Estimates, from a fitted model

# ML-estimated highest phonon frequency [cm⁻¹]; ML-estimated incompressibility [GPa]; ML-estimated volume per atom V₀ [Å³ per atom]
YTeF, 329, 52, 23.8
Co0.08Be0.92O, 1034, 177, 7.79
BeO3Zn2, 780, 159, 10.10
CNb2Si, 635, 214, 13.62
Sn2Gd4Ag4S9, 299, 63, 22.4
Cs2MnN6NaO6, 1720, 28.5, 16.23
Sr1.9Ba0.1Fe0.74Ni0.25Te0.9O6, 755, 148, 12.58
NbO9Pb3Tl, 740, 102, 14.16
Ga2NiSe4, 309, 39.1, 22.4
Hf2O(AsO4)2, 983, 113, 13.60
C6Os, 1375, 261, 8.61
Bi2Ir2O16W3, 959, 117, 12.91
Co2O6OsSr, 727, 135, 11.70
Li0.94N0.06BC, 1278, 121, 7.92
Cr6STe20, 260, 38.1, 27.1
Zn1.88Mg0.12InAsN4, 787, 154, 12.49
Gd0.3Nd0.7VO4, 890, 117, 14.21
NiH3CO3, 3643, 33.9, 8.90
CrSnB3O8, 1290, 173, 9.52
KAsNO3F3, 1352, 18.1, 14.63
Bi4Fe6O14Se, 758, 88, 13.76
HoB2Ru, 672, 193, 12.24
Cl6InLiRb2, 320, 21.7, 26.4
AlBaHSn, 1150, 39.7, 24.3